CuGeF6 in P-1, T/K = 300
functional: ML-r2SCAN
heat-capacity-weighted anharmonic linewidth-to-frequency ratio in percent: 2.90